Machine-learning estimates, not calculations

{"formula": "film of rhombohedral Bi2Se3(0001) on orthorhombic BaCu2Se2(101)", "xc": "surrogate r²SCAN+rVV10", "work of separation (WoS) [J/m2]": 0.38}
{"formula": "film of cubic TiW(111) [bcc (111)] on trigonal NiTe2(0001)", "xc": "surrogate r²SCAN+rVV10", "work of separation (WoS) [J/m2]": 3.19}